Crystal & Functional & Remark & Result \\
\hline
CdSe/In$_{0.6875}$Al$_{0.0625}$Ga$_{0.25}$As$_{0.75}$P$_{0.25}$ heterojunction, coherently strained to (110)-oriented CdS$_{0.5625}$Te$_{0.4375}$ & ML-HSE06 + SOC & this method failed a lab check & conduction band offset ΔE$_{c}$ (positive if lower in CdSe) -0.24 eV \\
In$_{0.1875}$Al$_{0.5}$Ga$_{0.3125}$P/AlAs heterojunction, coherently strained to (110)-oriented GaP$_{0.8125}$Sb$_{0.1875}$ & ML-HSE06 + SOC & this method failed a lab check & conduction band offset ΔE$_{c}$ (positive if lower in In$_{0.1875}$Al$_{0.5}$Ga$_{0.3125}$P) -0.18 eV \\
Al$_{0.3125}$Ga$_{0.6875}$As/InAs heterojunction, coherently strained to (001)-oriented In$_{0.0625}$Al$_{0.9375}$As & ML-HSE06 + SOC & this method failed a lab check & conduction band offset ΔE$_{c}$ (positive if lower in Al$_{0.3125}$Ga$_{0.6875}$As) -0.80 eV \\
In$_{0.25}$Ga$_{0.75}$As/GaAs$_{0.25}$Sb$_{0.75}$ heterojunction, coherently strained to (001)-oriented InP & ML-HSE06 + SOC & this method failed a lab check & conduction band offset ΔE$_{c}$ (positive if lower in In$_{0.25}$Ga$_{0.75}$As) 0.57 eV \\
AlAs$_{0.8125}$Sb$_{0.1875}$/In$_{0.1875}$Ga$_{0.8125}$As heterojunction, coherently strained to (001)-oriented GaP$_{0.4375}$Sb$_{0.5625}$ & ML-HSE06 + SOC & this method failed a lab check & conduction band offset ΔE$_{c}$ (positive if lower in AlAs$_{0.8125}$Sb$_{0.1875}$) -0.51 eV \\
Al$_{0.625}$Ga$_{0.375}$As/Ge heterojunction, coherently strained to (001)-oriented Ge & ML-HSE06 + SOC & this method failed a lab check & conduction band offset ΔE$_{c}$ (positive if lower in Al$_{0.625}$Ga$_{0.375}$As) -0.20 eV \\
GaAs$_{0.5}$P$_{0.5}$/Al$_{0.8125}$Ga$_{0.1875}$As heterojunction, coherently strained to (001)-oriented GaAs & ML-HSE06 + SOC & this method failed a lab check & conduction band offset ΔE$_{c}$ (positive if lower in GaAs$_{0.5}$P$_{0.5}$) -0.08 eV \\
In$_{0.125}$Ga$_{0.875}$Sb/AlAs heterojunction, coherently strained to (001)-oriented GaSb & ML-HSE06 + SOC & this method failed a lab check & conduction band offset ΔE$_{c}$ (positive if lower in In$_{0.125}$Ga$_{0.875}$Sb) -0.09 eV \\
In0.25Ga0.75As0.125Sb0.875/GaAs0.875Sb0.125 on InP(001) & ML-HSE06 + SOC & this method failed a lab check & conduction band offset ΔE$_{c}$ (positive if lower in In$_{0.25}$Ga$_{0.75}$As$_{0.125}$Sb$_{0.875}$) -0.44 eV \\
In$_{0.25}$Al$_{0.75}$N/In$_{0.3125}$Al$_{0.1875}$Ga$_{0.5}$N heterojunction, coherently strained to (0001)-oriented ZnO & ML-HSE06 + SOC & this method failed a lab check & conduction band offset ΔE$_{c}$ (positive if lower in In$_{0.25}$Al$_{0.75}$N) -0.71 eV \\
InAs$_{0.8125}$Sb$_{0.1875}$/In$_{0.5}$Al$_{0.4375}$Ga$_{0.0625}$As$_{0.875}$Sb$_{0.125}$ heterojunction, coherently strained to (001)-oriented GaSb & ML-HSE06 + SOC & this method failed a lab check & conduction band offset ΔE$_{c}$ (positive if lower in InAs$_{0.8125}$Sb$_{0.1875}$) 0.49 eV \\
AlSb/Al$_{0.125}$Ga$_{0.875}$Sb heterojunction, coherently strained to (110)-oriented InP & ML-HSE06 + SOC & this method failed a lab check & conduction band offset ΔE$_{c}$ (positive if lower in AlSb) 0.05 eV \\
AlAs$_{0.125}$Sb$_{0.875}$/In$_{0.625}$Ga$_{0.375}$As$_{0.8125}$Sb$_{0.1875}$ heterojunction, coherently strained to (001)-oriented GaAs & ML-HSE06 + SOC & this method failed a lab check & conduction band offset ΔE$_{c}$ (positive if lower in AlAs$_{0.125}$Sb$_{0.875}$) -0.38 eV \\
InP/AlAs0.75Sb0.25 on In0.5Ga0.5As(001) & ML-HSE06 + SOC & this method failed a lab check & conduction band offset ΔE$_{c}$ (positive if lower in InP) 0.43 eV \\
GaAs$_{0.3125}$P$_{0.6875}$/In$_{0.75}$Ga$_{0.25}$As$_{0.0625}$P$_{0.9375}$ heterojunction, coherently strained to (001)-oriented AlAs$_{0.5}$Sb$_{0.5}$ & ML-HSE06 + SOC & this method failed a lab check & conduction band offset ΔE$_{c}$ (positive if lower in GaAs$_{0.3125}$P$_{0.6875}$) -0.06 eV \\
In0.5625Al0.1875Ga0.25As/In0.375Al0.625As on InP(110) & ML-HSE06 + SOC & this method failed a lab check & conduction band offset ΔE$_{c}$ (positive if lower in In$_{0.5625}$Al$_{0.1875}$Ga$_{0.25}$As) 0.46 eV \\